ML-DFT (r2SCAN) predicts that non-crystalline silicon yttrium aluminum oxynitride (Si0.52Y0.42Al0.06O1.606N0.103) (remark: a learned potential made the glass) has a form. energy of -3.19 eV/atom.
ML-r2SCAN with HSE06 band edges gives a Br substitutional on O (Br(O)) in NaPr(SeO4)2 in P-1, no. 2 (remark: further charges may be stable; 4f levels left out) a (+1/0) defect level above the top of the valence band of 2.92 eV.
ML-DFT (r2SCAN) predicts that intermetallic SrNi2In5 in Immm, no. 71 has a formation energy from the elements of -0.31 eV/atom.
ML-r2SCAN+rVV10 with HSE06 band edges predicts that monolayer SnS2 on ZrSiSe (remark: this method failed a lab check) has a barrier height ΦBn of 0.28 eV.
ML-r2SCAN+rVV10 with HSE06 band edges predicts that cubic LuS (100) on top of rhombohedral LaAlO3 (11-20) (remark: this method failed a lab check) has a barrier height ΦBn of 0.60 eV.
ML-HSE06 + SOC gives Zn0.0625Mg0.9375S/Al0.625Ga0.375As on Si(001) (remark: this method failed a lab check) a valence band offset Ev(Zn0.0625Mg0.9375S) − Ev(Al0.625Ga0.375As) of -2.28 eV.
ML-DFT (r2SCAN) gives Ta2Ni on diamond(111) a specific interfacial energy of 3.11 J/m2.
ML-DFT (r2SCAN) predicts that the intermetallic La2MgGa (010) surface in Cmcm, no. 63 has an E_surf of 0.74 J/m2.
ML-r2SCAN with HSE06 band edges predicts that Si on P's site in Ga2AsP in R3m (remark: further charges may be stable) has a (0/−1) defect level above the top of the valence band of 0.04 eV.
ML-DFT (r2SCAN) predicts that the (10-2) surface of K2Ge7Mo2N12 in Pm (from the bulk band edges) has a VBM depth below vacuum of 3.84 eV.
ML-r2SCAN+rVV10 gives GaSiS3 in P-31m, no. 162 a direction-averaged phonon thermal conductivity of the isotopically pure crystal at 300 K from the Boltzmann transport equation with r2SCAN of 3.5 W/mK.
ML-r2SCAN with HSE06's shift gives non-crystalline Si0.72B0.19La0.09O1.86 (remark: a learned potential made the glass; this method failed a lab check) an estimated Tauc bandgap Eg of 6.78 eV.
ML-DFT (r2SCAN) gives a ZrTe3 contact on InAlAs2 (001) a specific interfacial energy of 0.42 J/m2.
ML-DFT (LDA) predicts that HfTeO in P3m1, no. 156 has a formation energy from the elements of -2.14 eV/atom.
ML-r2SCAN+U predicts that Ni6OF11 in P1, no. 1 has a hole mass of 9.7 mₑ.
ML-r2SCAN+rVV10 predicts that BL PbBr4O12 (remark: this method failed a lab check) has a work of adhesion of 0.417 J/m2.
ML-r2SCAN with HSE06's shift predicts that amorphous aluminum bismuth zirconium oxide (Bi/(Al+Bi+Zr) = 0.3, Zr/(Al+Bi+Zr) = 0.2) (remark: a learned potential made the glass; this method failed a lab check) has an estimated Tauc bandgap Eg of 3.97 eV.
ML-DFT (r2SCAN) gives Rb2NaAlF6 (rubidium sodium aluminum fluoride) in R-3m, no. 166 a hole mass of 15.8 mₑ.
ML-DFT (r2SCAN) gives Sc2C4Si5 in Ibam, no. 72 an intraband plasma frequency of 2.42 eV.
ML-r2SCAN+rVV10 gives Rb2Cs2GeTe4 in P21/m an estimated band-gap energy of 1.32 eV.
an ML model of a dielectric-dependent hybrid + SOC predicts that β-Al1.5In0.5O3/β-ScGaO3 on a (001) β-In0.25Ga1.75O3 substrate (remark: this method failed a lab check) has a valence band offset Ev(β-Al1.5In0.5O3) − Ev(β-ScGaO3) of -0.33 eV.
an ML model of the study of adsorption in HSE06 (starting from r2SCAN's structures) predicts that the (001) surface of Gd2HfC3 in Pmm2 has an E_ads(H) from HSE06 of -0.92 eV.
ML-r2SCAN+rVV10 with HSE06 band edges gives orthorhombic Y4C5 (100) on top of tetragonal CaHI (001) (remark: this method failed a lab check) a barrier height ΦBn of 0.41 eV.
ML-r2SCAN with HSE06 band edges gives a Li-on-Os antisite defect (Li(Os)) in Li2OsO4 (lithium osmium oxide) in P-1, no. 2 (remark: further charges may be stable) a (0/−1) defect level above the top of the valence band of 1.17 eV.